# Approximate values from a learned model for possibly hypothetical materials (not calculations)

At the ML-r2SCAN+rVV10 level, monoclinic CaYO2Cl in C2/m shows a κ_L (avg., isotopically pure, 300 K, r2SCAN-BTE) of 5.3 W/(m K). According to ML-r2SCAN+rVV10, orthorhombic Sr2CdBi2 in Ibam has a κ_L (avg., isotopically pure, 300 K, r2SCAN-BTE) of 1.07 W/(m K). According to ML-DFT-r2SCAN, rhombohedral Rb2K12Te7 in R-3 (temperature: 300) has a κ_L (avg., isotopically pure, 300 K, r2SCAN-BTE) of 0.72 W/(m K). At the ML-r2SCAN+U level, monoclinic Na17Al5O16 in Cm (at T = 300 K) shows a lattice thermal conductivity κ_l in the absence of isotopic disorder of 1.93 W/(m K). According to ML-DFT-r2SCAN, monoclinic Li3Mg3Ga3WSe12 in C2 has a κ_L (avg., isotopically pure, 300 K, r2SCAN-BTE) of 2.71 W/(m K). According to ML-DFT-r2SCAN, tetragonal Ba2SrAu2Sc2O5 in P-42_1m has a κ_L (avg., isotopically pure, 300 K, r2SCAN-BTE) of 1.48 W/(m K). At the ML-DFT-r2SCAN level, tetragonal LiTlSe2 in I-42d (at T = 300 K) shows a lattice thermal conductivity κ_l in the absence of isotopic disorder of 2.85 W/(m K). According to ML-DFT-r2SCAN, Sm3InO6 in Cmc21 has a κ_L (avg., isotopically pure, 300 K, r2SCAN-BTE) of 4.2 W/(m K).